{"compound": "Ti₅Fe₄In", "space_group": "P4/mmm", "method": "ML-r²SCAN", "resistivity times mean free path [×10⁻¹⁶ Ω m²]": 13.6}
{"compound": "Sn₃Au₄Al₄", "space_group": "Immm", "method": "ML-r²SCAN", "reflectance (650 nm) [%]": 73.0}
{"compound": "LiErSb₂", "space_group": "P4/nmm", "method": "ML-r²SCAN", "states at Fermi level [per eV per atom]": 0.238}
{"compound": "YGe on 3C-SiC(110)", "method": "ML-r2SCAN with HSE06 band edges", "remark": "this method failed a lab check", "hole barrier [eV]": 1.53}
{"compound": "Ca4MnGeO8", "space_group": "P2/m", "method": "ML-r2SCAN+U", "largest atomic moment [μB]": 2.59}
{"compound": "LaYO₃(110) covered by CsBr(100), coincidence cell 3", "method": "ML-r2SCAN+rVV10", "shortest distance across [Å]": 2.82}
{"compound": "Ag₂CrCl₆", "space_group": "P1̄", "method": "ML-r2SCAN+U", "resistivity times mean free path along best axis [×10⁻¹⁶ Ω m²]": 72}
{"compound": "LaCo₄Si₃", "space_group": "P4/mmm", "method": "ML-r²SCAN", "unscreened plasma energy of free electrons [eV]": 3.87}